Estimates for ideal, clean interfaces

According to ML-r2SCAN+rVV10, an α-MoGe$_{2}$(001)/rock-salt ThP(100) stack has a work of interfacial separation of 2 J m⁻².
According to ML-r2SCAN+rVV10, a rhombohedral Sr$_{2}$NI(11$\bar{2}$0)/tetragonal BiOBr(001) stack has a work of interfacial separation of 0.4 J m⁻².
At the ML-r2SCAN+rVV10 level, a fcc Pd(100)/CsCl-type NdZn(111) stack shows a work of interfacial separation of 4.1 J m⁻².
According to ML-r2SCAN+rVV10, a C15 NdPt$_{2}$(100)/trigonal Co$_{2}$AlSi$_{2}$(01$\bar{1}$1) stack has a work of interfacial separation of 3.2 J m⁻².
According to ML-r2SCAN+rVV10, a fcc Ag(111)/cubic HfC(100) stack has a work of interfacial separation of 1.6 J m⁻².
At the ML-r2SCAN+rVV10 level, Pm-3m CoGa(110) on Pm-3m LaCd(110) shows a work of interfacial separation of 2.6 J m⁻².
At the ML-r2SCAN+rVV10 level, a rhombohedral NaInSe$_{2}$(11$\bar{2}$0)/orthorhombic BaMgF$_{4}$(010) stack shows a work of interfacial separation of 0.6 J m⁻².
At the ML-r2SCAN+rVV10 level, a Ti(0001)/ZrC(110) (rock salt type) stack (remark: this method has passed no lab check, and failed one on pairs that react) shows a work of separation (WoS) of 4.9 J m⁻².
At the ML-r2SCAN+rVV10 level, a tetragonal Hf$_{5}$Te$_{4}$(100)/cubic Rb$_{2}$S(110) stack (remark: this method failed a lab check: work of separation) shows a work of interfacial separation of 0.6 J m⁻².
According to ML-r2SCAN+rVV10, a trigonal IrGe$_{4}$(0001)/cubic HfO$_{2}$(111) stack (remark: this method failed a lab check: work of separation) has a work of interfacial separation of 0.9 J m⁻².
At the ML-r2SCAN+rVV10 level, an α-Ga(100)/rhombohedral Sb(0001) stack shows a work of interfacial separation of 0.6 J m⁻².
At the ML-r2SCAN+rVV10 level, a cubic ZrIr$_{3}$(111)/α2-Ti$_{3}$Al(0001) stack shows a work of interfacial separation of 5.7 J m⁻².
According to ML-r2SCAN+rVV10, R-3m Bi4Se3(0001) on I4/m Zr5Te4(110) has a work of interfacial separation of 0.7 J m⁻².
At the ML-r2SCAN+rVV10 level, a hexagonal Ti(10$\bar{1}$0)/rock-salt InTe(111) stack shows a work of interfacial separation of 2.9 J m⁻².
According to ML-r2SCAN+rVV10, Ti(0001) on Si3N4(10−10) (β-silicon nitride structure) (remark: this method failed its lab check) has a work of separation (WoS) of 4 J m⁻².
According to ML-r2SCAN+rVV10, Pm-3m YAg(100) on I4/mcm Co2B(110) has a work of interfacial separation of 4.8 J m⁻².